Estimates, from a fitted model

Columns: ML-estimated dielectric constant ε_∞; ML-estimated room-temperature thermal conductivity [W/m·K]; ML-estimated formation enthalpy per atom [eV/atom]
CrLaTe3: 14.3 1.04 -1.1
MgAg2SnS4: 5.4 0.90 -0.65
RbEr0.7Sm0.3O2: 3.46 2.21 -3.0
MgCa3Sb2S9: 5.4 1.18 -1.3
SO: 3.18 4.33 -0.9
Rh2Co3Rb3S2F11: 2.95 1.43 -2.1
Al0.97In0.03N: 4.24 41.4 -1.6
Mn7SeO12: 4.58 3.01 -1.9
Ga6CdTe10: 8.6 1.49 -0.49
ZnAgP: 15.7 1.75 -0.18
FeRbTe2: 7.2 1.85 -0.59
Pr2Re2Sn2As2O9: 6.2 2.78 -2.1
Fe2O8W3: 5.7 5.3 -1.8
Fe4CrP12: 19.6 8.9 -0.46
Zn2SrO3: 3.77 3.64 -2.2
InO [R3m]: 5.2 22.1 -1.6